Machine-learning estimates for known or invented materials (not calculations):

According to ML-r²SCAN, glassy Si$_{0.86}$Ti$_{0.14}$O$_{2}$ (remark: a learned potential made the glass) has a formation energy of -2.94 eV/atom.

According to ML-r2SCAN+D3, glassy Te$_{34}$Se$_{31}$Si$_{23}$Ge$_{12}$ (remark: a learned potential made the glass) has a formation energy of -0.13 eV/atom.

According to ML-r²SCAN, glassy Si$_{0.8}$Mg$_{0.2}$O$_{x}$N$_{y}$ (N/(N+O) = 0.08) (remark: a learned potential made the glass) has a formation energy of -2.73 eV/atom.

According to ML-r2SCAN+D3, glassy Se$_{43}$Ge$_{36}$Te$_{13}$As$_{5}$Sb$_{3}$ (remark: a learned potential made the glass) has a formation energy of -0.09 eV/atom.

At the ML-r²SCAN level, amorphous Si69La24Ta7 oxide (remark: a learned potential made the glass) shows a formation energy of -3.11 eV/atom.

According to ML-r2SCAN+D3, amorphous Ge12Ta7Te81 (remark: a learned potential made the glass) has a formation energy of 0.02 eV/atom.

According to ML-r²SCAN, amorphous Ta52As48 oxynitride with 40% N (remark: a learned potential made the glass) has a formation energy of -1.76 eV/atom.

At the ML-r²SCAN level, glassy MgO-Ta$_{2}$O$_{5}$ (27.4 mol% Ta$_{2}$O$_{5}$, balance MgO) (remark: a learned potential made the glass) shows a formation energy of -2.93 eV/atom.

According to ML-r2SCAN+D3, glassy S$_{43}$Se$_{22}$Sb$_{20}$Si$_{15}$ (remark: a learned potential made the glass) has a formation energy of -0.38 eV/atom.

According to ML-r2SCAN+D3, glassy Se$_{58}$Te$_{42}$ (remark: a learned potential made the glass) has a formation energy of 0.09 eV/atom.

According to ML-r²SCAN, glassy Sc$_{2}$O$_{3}$-doped SiO$_{2}$ (13 mol% Sc$_{2}$O$_{3}$) (remark: a learned potential made the glass) has a formation energy of -3.06 eV/atom.

According to ML-r²SCAN, glassy Si$_{0.49}$Al$_{0.47}$Ti$_{0.04}$O$_{x}$N$_{y}$ (N/(N+O) = 0.32) (remark: a learned potential made the glass) has a formation energy of -2.35 eV/atom.

According to ML-r²SCAN, amorphous N75Al25 oxynitride with 40% N (remark: a learned potential made the glass) has a formation energy of -1.74 eV/atom.

At the ML-r²SCAN level, glassy Al$_{2}$O$_{3}$-Ta$_{2}$O$_{5}$-SiO$_{2}$ (27.6 mol% SiO$_{2}$ and 16.4 mol% Ta$_{2}$O$_{5}$, balance Al$_{2}$O$_{3}$) (remark: a learned potential made the glass) shows a formation energy of -3.05 eV/atom.

According to ML-r²SCAN, glassy MgO-SiO$_{2}$-Al$_{2}$O$_{3}$ (37.4 mol% SiO$_{2}$ and 7 mol% Al$_{2}$O$_{3}$, balance MgO) (remark: a learned potential made the glass) has a formation energy of -2.95 eV/atom.

According to ML-r²SCAN, glassy MgO-Y$_{2}$O$_{3}$-SiO$_{2}$ (25.1 mol% SiO$_{2}$ and 19.8 mol% Y$_{2}$O$_{3}$, balance MgO) (remark: a learned potential made the glass) has a formation energy of -3.22 eV/atom.

At the ML-r²SCAN level, glassy Sr$_{0.4}$Al$_{0.35}$Si$_{0.25}$O$_{x}$N$_{y}$ (N/(N+O) = 0.21) (remark: a learned potential made the glass) shows a formation energy of -2.73 eV/atom.

According to ML-r2SCAN+D3, glassy Te$_{86}$Ge$_{14}$ (remark: a learned potential made the glass) has a formation energy of 0.09 eV/atom.

At the ML-r²SCAN level, glassy SiO$_{2}$-Y$_{2}$O$_{3}$-MgO (27.4 mol% Y$_{2}$O$_{3}$ and 12.7 mol% MgO, balance SiO$_{2}$) (remark: a learned potential made the glass) shows a formation energy of -3.33 eV/atom.

At the ML-r²SCAN level, glassy Ta$_{2}$O$_{5}$-doped SiO$_{2}$ (2 mol% Ta$_{2}$O$_{5}$) (remark: a learned potential made the glass) shows a formation energy of -2.92 eV/atom.

According to ML-r2SCAN+D3, amorphous Ge15As26S59 (remark: a learned potential made the glass) has a formation energy of -0.15 eV/atom.

According to ML-r²SCAN, glassy Ga$_{0.63}$Al$_{0.37}$O$_{x}$N$_{y}$ (N/(N+O) = 0.35) (remark: a learned potential made the glass) has a formation energy of -1.95 eV/atom.

According to ML-r²SCAN, glassy Y$_{0.47}$Si$_{0.37}$Al$_{0.1}$Ti$_{0.06}$O$_{x}$N$_{y}$ (N/(N+O) = 0.16) (remark: a learned potential made the glass) has a formation energy of -3.07 eV/atom.

According to ML-r²SCAN, amorphous Si61La39 oxide (remark: a learned potential made the glass) has a formation energy of -3.26 eV/atom.